Neural-network predictions for known or invented materials.

At the ML-HSE06 with spin–orbit coupling level, an In0.25Al0.75As0.3125P0.6875/Ga0.9375Al0.0625As heterostructure grown on Al0.375Ga0.625As(001) (remark: this method failed a lab check) shows a valence band offset E_v(In0.25Al0.75As0.3125P0.6875) − E_v(Al0.0625Ga0.9375As) of -0.66 eV. At the ML-HSE06 with spin–orbit coupling level, a Mg0.4375Zn0.5625Te/InP0.875As0.125 heterostructure grown on In0.75Al0.25As(001) (remark: this method failed a lab check) shows a valence band offset E_v(Zn0.5625Mg0.4375Te) − E_v(InAs0.125P0.875) of 0.11 eV. At the ML-HSE06 with spin–orbit coupling level, a Ga0.875In0.125Sb/In0.375Ga0.625As0.5Sb0.5 heterostructure grown on In0.25Ga0.75As(001) (remark: this method failed a lab check) shows a valence band offset E_v(In0.125Ga0.875Sb) − E_v(In0.375Ga0.625As0.5Sb0.5) of 0.40 eV. According to ML-HSE06 with spin–orbit coupling, an In0.3125Ga0.6875As0.875Sb0.125/Al0.375In0.625P heterostructure grown on GaAs(001) (remark: this method failed a lab check) has a valence band offset E_v(In0.3125Ga0.6875As0.875Sb0.125) − E_v(In0.625Al0.375P) of 0.96 eV. According to ML-HSE06 with spin–orbit coupling, a ZnO/Mg0.1875Cd0.25Zn0.5625O heterostructure grown on GaN(10−10) (remark: this method failed a lab check) has a valence band offset E_v(ZnO) − E_v(Mg0.1875Cd0.25Zn0.5625O) of 0.11 eV. At the ML-HSE06 with spin–orbit coupling level, a Ge/InP heterostructure grown on Ge(110) (remark: this method failed a lab check) shows a valence band offset E_v(Ge) − E_v(InP) of 0.75 eV. At the ML-HSE06 with spin–orbit coupling level, a GaP/Ga0.375Al0.625As heterostructure grown on GaAs(001) (remark: this method failed a lab check) shows a valence band offset E_v(GaP) − E_v(Al0.625Ga0.375As) of 0.07 eV. At the ML-HSE06 with spin–orbit coupling level, a Ga0.625Al0.375Sb/Ge0.125Si0.875 heterostructure grown on GaAs(110) (remark: this method failed a lab check) shows a valence band offset E_v(Al0.375Ga0.625Sb) − E_v(Si0.875Ge0.125) of 0.99 eV. According to ML-HSE06 with spin–orbit coupling, Si0.28125Ge0.625Sn0.09375/AlAs on In0.6875Al0.3125P(110) (remark: this method failed a lab check) has a valence band offset E_v(Si0.28125Ge0.625Sn0.09375) − E_v(AlAs) of 1.07 eV. At the ML-HSE06 with spin–orbit coupling level, a ZnTe0.3125Se0.6875/Al0.625Ga0.375As0.5625P0.4375 heterostructure grown on ZnSe(110) (remark: this method failed a lab check) shows a valence band offset E_v(ZnSe0.6875Te0.3125) − E_v(Al0.625Ga0.375As0.5625P0.4375) of 0.07 eV. According to ML-HSE06 with spin–orbit coupling, a GaSb/Ga0.875Al0.125Sb heterostructure grown on InP(001) (remark: this method failed a lab check) has a valence band offset E_v(GaSb) − E_v(Al0.125Ga0.875Sb) of 0.06 eV. At the ML-HSE06 with spin–orbit coupling level, a ZnO/Ga0.4375Al0.5625N heterostructure grown on ZnO(0001) (remark: this method failed a lab check) shows a valence band offset E_v(ZnO) − E_v(Al0.5625Ga0.4375N) of 0.31 eV.